A fitted model's guesses for real and hypothetical materials.

Formula & Symmetry & Functional & Result \\
\hline
FrAg(NO3)2 & C2/m & ML-r2SCAN meta-GGA & incompressibility 22.1 GPa \\
Y2ZnS & Cmcm & ML-r2SCAN meta-GGA & resistivity ρ at 300 K 62 μΩ cm \\